ML-r²SCAN predicts that HfNbBiP (space group Pbcm) has an imaginary part of the interband dielectric function at 1.5 eV of 22. ML-r²SCAN gives ScMgIrPt (space group P4mm) an imaginary part of the interband dielectric function at 1.5 eV of 31. ML-r²SCAN predicts that PdPt8Zn2 (space group C2/m) has an imaginary part of the interband dielectric function at 1.5 eV of 39. ML-r²SCAN predicts that SrLa7 (space group Fm-3m) has an imaginary part of the interband dielectric function at 1.5 eV of 30. ML-r²SCAN predicts that Ba3Cd2Sn3 (space group Cmcm) has an imaginary part of the interband dielectric function at 1.5 eV of 23. ML-r²SCAN gives Ti4CAs2Si (space group P-3m1) an imaginary part of the interband dielectric function at 1.5 eV of 24. ML-r²SCAN predicts that ordered YTe0.2Se0.8 (space group Immm) has an imaginary part of the interband dielectric function at 1.5 eV of 2.2. ML-r²SCAN predicts that Ba4Cu11Sn14Sb6Pd6 (space group I4/mmm) has an imaginary part of the interband dielectric function at 1.5 eV of 24. ML-r²SCAN predicts that La3Hf3Ti2Nb3Ge8 (space group I4/mmm) has an imaginary part of the interband dielectric function at 1.5 eV of 21. ML-r²SCAN predicts that Ba4Ni18Sn36Ge2Pd5 (space group P-4m2) has an imaginary part of the interband dielectric function at 1.5 eV of 30. ML-r²SCAN predicts that La12Ti3Nb6Pd6Rh10 (space group R3m) has an imaginary part of the interband dielectric function at 1.5 eV of 30. ML-r2SCAN+rVV10 gives Cu5Te2Se4S (space group C2/m) an imaginary part of the interband dielectric function at 1.5 eV of 13. ML-r²SCAN predicts that MgGa4 (space group Cm) has an imaginary part of the interband dielectric function at 1.5 eV of 52. ML-r²SCAN gives TiZrS2Sb2 (space group P4mm) an imaginary part of the interband dielectric function at 1.5 eV of 16. ML-r²SCAN predicts that Mg5WIr6 (space group Immm) has an imaginary part of the interband dielectric function at 1.5 eV of 21. ML-r²SCAN gives BaSrPd2Sn4 (space group Amm2) an imaginary part of the interband dielectric function at 1.5 eV of 12.